1. CrNb2Sr5SeO15 (Pmma): ML-r²SCAN hole mass 3.06 m_e
2. Ba8Ru4Zr3O24 (I4/mmm): ML-r²SCAN hole mass 3.6 m_e